Within ML-r²SCAN, the crystalline Ti3ScN4/zirconia interface (remark: a learned potential made the glass; this method failed a lab check) is found to have an effective work function of 3.63 eV.

tetragonal In2TeS2 (I41md) was studied in ML-r2SCAN and r2SCAN+rVV10, where its electronic contribution to the dielectric constant equals 5.54.

I41/a ZrGeO4(001) on I-4 BAsO4(100) was studied in ML-r2SCAN+rVV10 (remark: this method failed a lab check), where its interfacial work of separation equals 0.89 J/m2.

tetragonal Cs5Li(Se2O6)2Cl2 (P4/mnc) was studied in ML-r²SCAN, where its hole eff. mass equals 8.5 m0.

Within ML-r²SCAN, orthorhombic ThCoB8 (P21212) is found to have a B_0 of 225 GPa.

rhombohedral PbMnF6 (R-3) was studied in ML-r²SCAN, where its estimated electronic band gap equals 2.16 eV.

Mn in Co at 550 K was studied in ML-r²SCAN, where its ΔG_seg at grain boundaries equals -0.25 eV.

Na8Se92 glass (at.%) was studied in ML-r2SCAN+rVV10 (remark: a learned potential made the glass), where its mass density equals 4.23 g cm⁻³.

A dilute Al solute in In (I4/mmm) was studied in ML-r²SCAN, where its enthalpy of dissolution of the solute from its elemental form equals 0.55 eV.

Within ML-GGA-PBEsol, a (11-23)-oriented trigonal Sc7Si3 surface (P312) is found to have a surface energy σ of 1.50 J/m2.

Zn3Ga4Ti (R-3m) was studied in ML-r²SCAN, where its plasma energy ħω_p equals 5.35 eV.

La3GaO6 (Cmc21) was studied in ML-r2SCANh, where its static dielectric constant ε_0 equals 16.5.

Within ML-HSE06, on the structure from r2SCAN+U, triclinic CaNdCoTaO6 (P-1) is found to have an electronic contribution to the dielectric constant of 4.28.

amorphous As46Pb21Sn18Zn15 oxide was studied in ML-r2SCAN+rVV10 (remark: a learned potential made the glass), where its Young's modulus equals 52.9 GPa.

tetragonal Na3Li3Sc2S6 (P4/nmm) was studied in ML-r²SCAN, where its electronic contribution to the dielectric constant equals 4.68.

ScPd on β-Ga2O3(100) was studied in ML-r2SCAN with HSE06 band edges (remark: this method failed a lab check), where its Schottky barrier Φ_n equals 0.05 eV.

Within ML-HSE, triclinic Ra2Fe2Co2F17 (P-1) is found to have an estimated electronic band gap of 2.90 eV.

silicon disulfide (010) [Ibam] on an YNiBi(110) [F-43m] substrate, lattice match 2 was studied in ML-r2SCAN+rVV10 (remark: this method failed a lab check), where its interfacial work of separation equals 0.58 J/m2.

The (011) surface of Th6Zn2C (P21/c) was studied in ML-RPBE, where its adsorption energy of atomic carbon at the GGA-RPBE level equals 1.06 eV.

CuAu(110) [P4/mmm] on an indium arsenide (111)A [F-43m] substrate was studied in ML-r2SCAN+rVV10 (remark: this method failed a lab check), where its interfacial work of separation equals 1.64 J/m2.

Within ML-r2SCAN+rVV10 with HSE06 band edges, a silver(111) contact to gallium telluride monolayer (remark: this method failed a lab check) is found to have a Schottky barrier Φ_n of 0.42 eV.

tetragonal Sc4TiZn2Co (P4mm) was studied in ML-r²SCAN, where its B_0 equals 82 GPa.

Within ML-r²SCAN, a (110)-oriented monoclinic Ga4Co4As12Ir9Rh3 surface (Pm) is found to have a work function of 4.87 eV.

Co on Ti's site in TiS2 (P-3m1) (in the growth that favours it most) was studied in ML-r2SCAN+rVV10 with HSE06 band edges (remark: further charges may be stable), where its defect formation energy E^f for a mid-gap Fermi level equals 0.91 eV.

Within ML-r²SCAN, rhombohedral Hf2Ta4C5 (R-3) is found to have a room-temperature resistivity of 24.2 micro-ohm cm.

Within ML-r²SCAN, a (01-1)-oriented triclinic ScSi2O6 surface (P-1) (from the bulk band edges) is found to have a valence band maximum below the vacuum level of 7.93 eV.

Within ML-r2SCAN+rVV10, tungsten disilicide (001) [I4/mmm] on a thorium(100) [Fm-3m] substrate (remark: this method failed a lab check) is found to have an interfacial work of separation of 3.66 J/m2.

Within ML-r2SCAN+rVV10, LiZrPtTl (F-43m) is found to have a formation energy per atom of -0.68 eV per atom.

Within ML-r²SCAN, a (111)-oriented orthorhombic Ag5Pd6 surface (Cmmm) is found to have a work function of 4.72 eV.

Within ML-r²SCAN, Sc8Ge (C2/m) is found to have a B_0 of 61 GPa.

Within ML-HSE, anti-La2O3-type trimagnesium dinitride is found to have an estimated electronic band gap of 2.60 eV.

Within ML-r²SCAN, an isolated Mn solute atom in palladium is found to have an enthalpy of dissolution of the solute from its elemental form of -1.64 eV.